Ho6CuS9Cl2O42 (P3m1)
functional: ML-r²SCAN+U+rVV10
incompressibility: 50.7 GPa

C7H11NO8Sr (#2)
functional: ML-DD-r²SCANH with spin-orbit coupling
estimated E_gap: 7.02 eV

BiCoSe (P213)
functional: ML-r2SCAN meta-GGA
ε_elec from r2SCAN: 29.2

MoO3(100) [Pnma]/Ba2ZrO4(110) [I4/mmm] heterojunction
functional: ML-r²SCAN+rVV10 with HSE06 band edges
VBO (MoO3 − Ba2ZrO4): -2.20 eV

Np2O5F4 (#2)
functional: ML-r²SCAN+rVV10
mh*: 8.7 m_e

RaBi7Y24O48 (#2)
functional: ML-HSE06 hybrid DFT
estimated E_gap: 0.68 eV

WS2 monolayer supported on VN(100)
functional: ML-r²SCAN+rVV10 with HSE06 band edges
remark: this method failed a lab check
φBn: 0.30 eV

Rh2Ga3 (I4/mmm), (001) surface
functional: ML-r2SCAN meta-GGA
E_vac − EF: 3.75 eV

amorphous Al20S29Te51
functional: ML-r²SCAN+rVV10
remark: a learned potential made the glass
ΔEf: -0.35 eV per atom

ordered CdSiAs1.5P0.5 (#119)
functional: ML-r2SCAN meta-GGA
ΔHf: -0.18 eV per atom

LaNiRhAl2 (#129), (101)-oriented surface
functional: ML-r2SCAN meta-GGA
E_vac − EF: 3.03 eV

Na6W3O8(TeO3)4 (C2/c), Na vacancy
functional: ML-r²SCAN with HSE06 band edges
remark: further charges may be stable
(-/0) defect level above the top of the valence band: 1.15 eV